Values estimated by a neural network for known or invented materials.

With ML-HSE06 with spin–orbit coupling, we obtain for Al0.6875Ga0.3125N/Mg0.1875Zn0.8125O on GaN(0001) (remark: this method failed a lab check) a ΔE$_{c}$ (second layer relative to the first layer) of -1.0 eV. Calculations on Au$_{3}$CaSi (P4/nmm) with ML-r2SCAN yield a ΔE$_{f}$ of -0.5 eV per atom. With ML-r2SCAN+rVV10, we obtain for a (110)-oriented Cu$_{4}$Sc$_{3}$Si$_{4}$ surface (Immm) a γ$_{surf}$ of 2.0 J/m2. With ML-r2SCAN, we obtain for the interface between CuAl and Ga$_{2}$AsSb (001) an interfacial energy σ of 0.9 J/m2. Calculations on Al0.875Ga0.125As/Al0.5625Ga0.4375As0.625P0.375 on GaAs(110) with ML-HSE06 with spin–orbit coupling (remark: this method failed a lab check) yield a ΔE$_{c}$ (second layer relative to the first layer) of 0.1 eV. With ML-r2SCAN, we obtain for CaS$_{4}$Zn$_{3}$ (P-43m) an ε(0) of 9. With ML-r2SCAN, we obtain for a-SiO$_{2}$/(Ge,C)O$_{x}$/a-HfO$_{2}$ (Ge:C = 75:25 in the interlayer) (remark: a learned potential made the glass; this method failed a lab check; the HfO2 is largely crystalline) a ΔV$_{th}$ of -0.19 V. With ML-r2SCAN, we obtain for Ge$_{5}$Hf$_{6}$ (Ibam) a ρ(300 K) of 132 uOhm cm. Calculations on a (110)-oriented ordered Ta$_{0.25}$Nb$_{0.75}$Ti$_{6}$Bi surface (I4/m) with ML-PBEsol yield a workfunction of 3.7 eV. Calculations on V18CuAg2Pt3 (Amm2) with ML-PBEsol yield a bulk modulus B$_{0}$ of 209 GPa. Calculations on the interface between ErAs and CdSe (0001) with ML-r2SCAN yield an interfacial energy σ of -0.6 J/m2. With ML-r2SCAN, we obtain for a (10-10)-oriented Ga$_{2}$Pt$_{2}$ScY surface (P-3m1) a γ$_{surf}$ of 1.7 J/m2. With ML-r2SCAN, we obtain for FrHS2O7 (R-3) a shear elastic modulus of 7 GPa. Calculations on As$_{5}$GaMg$_{4}$ (P2$_{1}$) (temperature: 300) with ML-r2SCAN yield an average lattice thermal conductivity κ$_{L}$ at 300 K without isotope scattering (Boltzmann transport equation, r2SCAN) of 3 W/(m·K). With ML-r2SCAN with HSE06 band edges, we obtain for the interface between ZrNi$_{2}$Ga and H-terminated diamond (100) (remark: this method failed a lab check) an electron barrier height of 4.7 eV. Calculations on the Cd$_{3}$Al/a-HfSiO$_{4}$ interface with ML-r2SCAN (remark: a learned potential made the glass; this method failed a lab check) yield an effective work function of 4.0 eV. With ML-r2SCAN+rVV10, we obtain for a-Si$_{16.4}$Hf$_{12.6}$La$_{5.1}$O$_{65.8}$ (remark: a learned potential made the glass) a formation energy relative to the pure elements of -3.4 eV per atom. Calculations on interstitial F in FeAs4 (C2221) (in the growth that favours it most) with ML-r2SCAN with HSE06 band edges (remark: further charges may be stable) yield a formation energy for E$_{F}$ in the middle of the band gap of 1.6 eV. Calculations on a cubic PbTe (100)/zinc-blende ZnTe (110) stack with ML-r2SCAN+rVV10 with HSE06 band edges yield a ΔE$_{v}$ (film relative to the substrate) of 0.1 eV. With ML-r2SCAN+rVV10, we obtain for Ba5BeIn2Sb6 (Ibam) (at 300 K) an isotopically pure κ$_{ph}$ of 1.1 W/(m·K). Calculations on ScTe$_{2}$Tl (R-3m) with ML-r2SCAN+rVV10 and PBEsol yield an optical dielectric constant of 13. With ML-r2SCAN, we obtain for BeCuIr$_{2}$YZn (Cm) a ΔE$_{f}$ of -0.5 eV per atom. With ML-r2SCAN with hybrid band edges, we obtain for a film of a-In$_{0.6}$Hf$_{0.4}$O$_{1.7}$ on InAs (remark: a learned potential made the glass; this method failed a lab check) a ΔE$_{c}$ (insulator relative to the semiconductor) of 1.3 eV. Calculations on Al diffusion via vacancies in AlSi$_{2}$Ti$_{2}$ (P4/mbm) (path: the easiest) with ML-r2SCAN on a learned potential's paths yield a migration energy ΔE$_{m}$ of 1.0 eV.